Compound & Functional & Interface energy E_int [J/m^2] \\
\hline
Y5Ge3/AlGaN2(0001) contact & ML-r²SCAN & 0.50 \\